# Approximate values from a learned model (not simulated directly)

Calculations on the In$_{0.1875}$Ga$_{0.8125}$As$_{0.5625}$P$_{0.4375}$/Al$_{0.75}$Ga$_{0.25}$As$_{0.6875}$Sb$_{0.3125}$ heterojunction, pseudomorphic on GaAs(001) with ML-HSE06 with spin–orbit coupling (remark: this method failed a lab check) yield a valence band offset (first layer relative to the second layer) of -0.32 eV.
With ML-HSE06 with spin–orbit coupling, we obtain for the InGaAs (In content 37.5%)/AlAsP (P content 68.75%) heterojunction, pseudomorphic on In$_{0.0625}$Al$_{0.9375}$As(001) (remark: this method failed a lab check) a valence band offset (first layer relative to the second layer) of 0.85 eV.